Estimated by a model fitted to DFT

monoclinic ZrO2 (P21/c), Sn occupying one Zr site immediately neighbouring substitutional In on the Zr site by ML-predicted HSE06 (remark: shallow levels aren't counted) → thermodynamic charge transition level (0/-1) from the valence band 0.65 eV